Surrogate-model predictions

ML-predicted r2SCAN+rVV10 predicts that Ti$_{3}$B$_{4}$(001) on top of YAg(111) has a work of separation of 2.2 J/m².
ML-predicted r2SCAN+rVV10 gives RbTmS$_{2}$(10$\bar{1}$1) on top of AlGaN$_{2}$(110) [wurtzite (10-10)] a work of separation of 0.9 J/m².
ML-predicted r2SCAN+rVV10 predicts that HoAs(100) on top of HoRh(111) has a work of separation of 2.1 J/m².
ML-predicted r2SCAN+rVV10 gives a film of RuAl(110) on TaN-ended TaN(0001) (ε-TaN structure) (remark: this method has passed no lab check, and failed one on pairs that react) a work of separation of 2.8 J/m².
ML-predicted r2SCAN+rVV10 gives a film of Pt$_{3}$Sn(111) on CaF$_{2}$(110) (fluorite structure) (remark: this method failed a lab check: a work of adhesion's change between two substrates) a work of separation of 0.6 J/m².
ML-predicted r2SCAN+rVV10 predicts that Nb$_{4}$O$_{5}$(100) on top of K$_{2}$SiF$_{6}$(110) (remark: this method failed a lab check: work of separation) has a work of separation of 0.6 J/m².
ML-predicted r2SCAN+rVV10 gives Pbcn Mo2C(101) on P21/m TaSe3(10-1) a work of separation of 1.7 J/m².
ML-predicted r2SCAN+rVV10 predicts that Cu$_{3}$Sn(100) on top of Ni(100) has a work of separation of 3.8 J/m².
ML-predicted r2SCAN+rVV10 gives Pd$_{2}$Si(0001) on top of 4H SiC(0001)A (remark: this method failed a lab check: work of separation) a work of separation of 4.1 J/m².
ML-predicted r2SCAN+rVV10 predicts that Mo$_{2}$C(101) on top of Pb(100) has a work of separation of 2.3 J/m².
ML-predicted r2SCAN+rVV10 gives NbAs(103) on top of CuInS$_{2}$(101) (remark: this method failed a lab check: work of separation) a work of separation of 0.8 J/m².
ML-predicted r2SCAN+rVV10 gives IrO$_{2}$(110) on top of YP(100) a work of separation of 2 J/m².